Output of a DFT surrogate (not calculations).

ML-r²SCAN+rVV10 run on amorphous Sn31In30Ge21W18 oxide (remark: a learned potential made the glass) finished: mass density (ρ) = 6.2 g/cc
ML-r²SCAN+rVV10 run on amorphous Ag11P5Se84 (remark: a learned potential made the glass) finished: mass density (ρ) = 4.8 g/cc